indium arsenide/In₀.₅Al₀.₅As₀.₀₆₂₅P₀.₉₃₇₅ on a (001) Hg₀.₆₈₇₅Cd₀.₃₁₂₅Se substrate by ML-HSE06+SOC (remark: this method failed a lab check) => conduction band offset ΔEc (positive if lower in the first layer) 0.8 eV
LiGeSbF₆ [#143] by ML-r2SCAN+rVV10 => electron effective mass 1.3 m_0
rhodium(111) coating on antifluorite-structured sodium oxide (110) by ML-r2SCAN+rVV10 with HSE06 band edges => electron barrier height 1.1 eV
VAg₂Cs₂Te₄ [#25] by ML-r2SCAN+rVV10 => B0 20 GPa
Mn2BeTe3 [Cmc21], (010) surface by ML-r2SCAN+rVV10 => valence band maximum below the vacuum level 5.5 eV
AgBiF4 [I41/a] by ML-r2SCAN+rVV10 => shear modulus G 18 GPa
Ti2Cu5Pb3O15 [P-1], at 300 K by ML-r²SCAN => κL (isotopically pure) 3.0 W/m·K
Pd₃Fe₂Rb₁₀Se₁₀ [#2], Hᵢ defect by an ML model of the study of a defect (r2SCAN, against HSE06's band edges) (remark: further charges may be stable) => ΔEf of the defect at midgap under optimal growth conditions for its formation 1.1 eV
amorphous B42Ba30Si28 oxide by ML-r2SCAN with HSE06's shift (remark: a learned potential made the glass; this method failed a lab check) => predicted Tauc-plot optical bandgap 6.4 eV
Mo₃Co [#221] by ML-PBEsol+SOC => ρ(300 K) 24 μΩ·cm
Y5NiCu4 [Fm-3m], (311) surface by an ML model of the study of adsorption in HSE06 (starting from r2SCAN's structures) => hybrid-DFT (HSE06) adsorption energy for *N -2.1 eV
NiFe₂Mn₁₅Ge₉ [#123] by ML-r2SCAN, quasi-harmonic to first order => r²SCAN orientation-averaged coefficient of linear thermal expansion at 300 K 17 ppm/K
Na2Ba3Ca5B6N12 [R-3m], (01-12) surface by ML-r²SCAN => surface energy σ 0.9 J m⁻²
Co with Sc in solid solution (600 K) by ML-r²SCAN => ΔG_seg at grain boundaries -0.8 eV
InGa₂N₃ [#156] by ML-r²SCAN => shear modulus G 85 GPa
glassy Ga₀.₅S₀.₄₇Te₀.₀₃ by ML-r2SCAN+rVV10 (remark: a learned potential made the glass) => modulus of elasticity 58 GPa
P3̄m1 SrMg₂Sb₂(0001) deposited on R3̄ zinc silicate (213̄1) by ML-r2SCAN+rVV10 (remark: this method failed a lab check) => work of separation 1.7 J m⁻²
La8Fe7SiO24 [P-1], (02-3) surface by ML-r²SCAN => surface energy σ 1.1 J m⁻²
ZrNi₂Sr₂S₅ [#12] by ML-r²SCAN => ωp 1.4 eV
Na₂B₂SeS₃ [#5], V_S defect, at the allowed chemical potentials that minimize its formation energy by ML-r2SCAN with HSE06 band edges (remark: further charges may be stable) => midgap formation energy 2.6 eV
hafnium dioxide [#14], Nb_Hf defect by an ML model of the study of a defect (r2SCAN, against HSE06's band edges, with one trapped carrier's self-interaction removed) (remark: further charges may be stable) => ΔEf of the defect at midgap under optimal growth conditions for its formation 0.2 eV
Bi₂MnTi₄BaO₁₀ [#1] by ML-r2SCAN+U => heat of formation -2.7 eV atom⁻¹
(11̄1) C₉H₁₄N₂O₄Pt surface [#2] by ML-r²SCAN => r2SCAN-calculated sulfur adsorption energy ΔE_S 0.3 eV
Al₄Zn₂Y₃ [#12] by ML-r²SCAN => B0 77 GPa